# ML estimates for real and hypothetical materials (not calculations)

Within ML-r2SCAN meta-GGA, the Mg-Ga-Al compound Mg3Ga2Al2 (Immm) is found to have an unscreened plasma frequency of 7.2 eV.